compound	space group	theory	n_c(589 nm)
Tl4SnO4	Cc, monoclinic	ML-r²SCAN+rVV10 shifted to the HSE06 gap	2.76
LiGdOTe	P4/nmm, tetragonal	ML-r²SCAN shifted to the HSE06 gap	2.56
KLuSe2	P63/mmc, hexagonal	ML-r²SCAN shifted to the HSE06 gap + SOC	2.28
Ra2WO5	Cmcm	ML-r²SCAN shifted to the HSE06 gap	2.08
Na3TiRh3S8	R-3m, rhombohedral	ML-r²SCAN shifted to the HSE06 gap	2.96
CoInGa2O6	C2/c, monoclinic	ML-r²SCAN+U shifted to the HSE06 gap	2.13
LiPbInCl6	P-31c, trigonal	ML-r²SCAN+rVV10 shifted to the HSE06 gap	1.95
Ca4O3S	I-42m, tetragonal	ML-r²SCAN shifted to the HSE06 gap	1.89